Estimates for ideal, clean interfaces

With ML-predicted r²SCAN+rVV10, we obtain for the MoSi2-type OsAl2(001)/cubic ZnS(110) interface an interface separation energy of 1.19 J m-2.

With ML-predicted r²SCAN+rVV10, we obtain for the cubic ScB12(100)/4H SiC(11-20) interface (remark: this method failed a lab check: work of separation) an interface separation energy of 3.74 J m-2.